These calculated values have been blurred a little, so none is exact.

Applied to F hopping between interstitial positions in monoclinic ZrO2 (P2_1/c, monoclinic, q = -1) (remark: The lowest form's or the saddle's largest moves, in the smaller cell and then in HSE06, add up to over 0.8 Å, so HSE06's value is less sure), approximate HSE06 gives the migration energy in the (1 0 0) plane as 1.1 eV.
For reference, the approximate HSE06 migration energy in the (0 0 1) plane for Al-vacancy-assisted migration of Al-site Mg in rhombohedral Al2O3 (R-3c, corundum, q = -4) (remark: 1 of the search's elastic bands or relaxations gave no result, which could hide a lower path; The guest and the vacancy have formal charges of one sign, so they may repel, and be kept together only by the definition) is about 2.15 eV.
In the approximate r²SCAN description of Zr migration by the vacancy mechanism in La2O3 (P-3m1, hexagonal, on La's site, paired with a vacancy of La, charge -2), the migration energy in the (0 0 1) plane is 1.9 eV.
The table lists the approximate r²SCAN energy barrier for migration in at least the [0 0 1] direction for Ru hopping between interstitial positions in tetragonal ZrSiO4 (I4_1/amd, zircon-type, q = +1, unpaired electrons: 1) (remark: If the spin changes on the way, to 3 unpaired electrons, the barrier in r2SCAN could be as low as 1.00 eV; If the spin changes on the way, to 3 unpaired electrons, the barrier in HSE06 could be as low as 1.02 eV) as 1.42 eV.
Note on Ti-vacancy-assisted migration of Ti-site Sn in TiN: E_m (3D) with approximate r²SCAN is about 4.0 eV.
Using approximate HSE06, we find that the E_m (3D) for Cr migration by the interstitial mechanism in AlAs (F-43m, zinc-blende, charge +1, unpaired electrons: 5) is 0.7 eV.
If you need the ΔE_m ([0 0 1] direction) for Ru hopping between interstitial positions in tetragonal HfSiO4 (I4_1/amd, zircon-type, q = +2) (remark: At the highest saddle the closed shell isn't the lowest electronic state; If the spin changes on the way, to 2 unpaired electrons, the barrier in r2SCAN could be as low as 1.84 eV; If the spin changes on the way, to 2 unpaired electrons, the barrier in HSE06 could be as low as 1.96 eV), approximate r²SCAN gives about 2.17 eV.
Note on Cr hopping between interstitial positions in monoclinic HfO2 (P2_1/c, monoclinic, q = +3, unpaired electrons: 3): ΔE_m ([1 0 1] direction) with approximate r²SCAN is about 2.14 eV.
For reference, the approximate r²SCAN E_m (3D) for Zr-vacancy-assisted migration of Zr-site vanadium in cubic ZrN (Fm-3m, rock-salt) (remark: The lowest form has the vacancy as far from the guest as the definition allows, so they may repel, and be kept together only by the definition) is 4.0 eV.
With the approximate HSE06 functional, the E_m (3D) for Co hopping between interstitial positions in cubic In2O3 (Ia-3, bixbyite, q = +3) (remark: At the highest saddle the closed shell isn't the lowest electronic state; If the spin changes on the way, to 2 unpaired electrons, the barrier in r2SCAN in the smaller cell could be as low as 1.27 eV; If the spin changes on the way, to 4 unpaired electrons, the barrier in r2SCAN could be as low as 1.04 eV; If the spin changes on the way, to 4 unpaired electrons, the barrier in HSE06 could be as low as 0.83 eV) works out to about 1.84 eV.
Our approximate r²SCAN estimate of the migration energy in the (0 0 1) plane for Mg hopping between interstitial positions in hexagonal BN (P6_3/mmc, hexagonal, q = +2) is about 0.97 eV.
Estimated energy barrier for migration in at least the [1 0 1] direction for Ni-vacancy-assisted migration of Ni-site Ti in cubic NiSi2 (Fm-3m, fluorite-type) (remark: In r2SCAN the search met a form with two or more host atoms on other elements' sites, 1.3 eV under the path's top; The r2SCAN search in 96 sites also met a path whose top is at only about 2.2 eV) (approximate r²SCAN): 2.40 eV.
